A fitted model's guesses

ML-r2SCAN+rVV10 with HSE06 band edges gives a tetragonal Mn₂Au (110)/tetragonal BaTiO₃ (100) Schottky contact (remark: this method failed a lab check) an n-type SBH of 0.14 eV.